V$_2$Rh$_9$Pt (space group P4/mmm) by ML-DFT-r2SCAN → plasma frequency ω$_p$ 5.1 eV
AgPt2InSn (space group P21/m) by ML-DFT-r2SCAN → plasma frequency ω$_p$ 5.4 eV
Sc$_3$Nb$_6$AlW$_2$C$_4$ (space group C2/c) by ML-DFT-r2SCAN → plasma frequency ω$_p$ 2.2 eV
MnFeSi$_5$ (space group P$\bar{3}$m1) by ML-DFT-r2SCAN → plasma frequency ω$_p$ 2.7 eV
Zr$_9$NbCuRu$_4$ (space group P2$_1$) by ML-DFT-r2SCAN → plasma frequency ω$_p$ 2.2 eV
SrPd$_2$As$_2$ (space group P4/nmm) by ML-DFT-r2SCAN → plasma frequency ω$_p$ 4.1 eV
Zr8Ta5Nb4Co3Rh (space group P4/mmm) by ML-DFT-r2SCAN → plasma frequency ω$_p$ 3.9 eV
CaAuAl$_4$Ge$_2$ (space group R$\bar{3}$m) by ML-DFT-r2SCAN → plasma frequency ω$_p$ 3.6 eV
GdThTe$_6$ (space group Pm) by ML-r²SCAN+rVV10, from the Fermi surface → average plasma frequency 3.8 eV
La2Ga9Al (space group Pmm2) by ML-DFT-r2SCAN → plasma frequency ω$_p$ 4.5 eV
Sr$_2$PdGa$_2$ (space group C2/m) by ML-DFT-r2SCAN → plasma frequency ω$_p$ 3.1 eV
La$_2$Ru$_3$Cu (space group R$\bar{3}$m) by ML-DFT-r2SCAN → plasma frequency ω$_p$ 3.8 eV
Pd$_2$PtBi$_6$ (space group P$\bar{3}$1m) by ML-r²SCAN+rVV10 → plasma frequency ω$_p$ 4.4 eV
Ni$_2$IrPd (space group Pmmm) by ML-DFT-r2SCAN → plasma frequency ω$_p$ 5.4 eV
Dy$_2$Re$_9$In (space group P4/mmm) by ML-DFT-r2SCAN → plasma frequency ω$_p$ 3.0 eV
Y$_9$Zn$_5$Ag$_6$Pd$_3$ (space group P1) by ML-DFT-r2SCAN → plasma frequency ω$_p$ 2.6 eV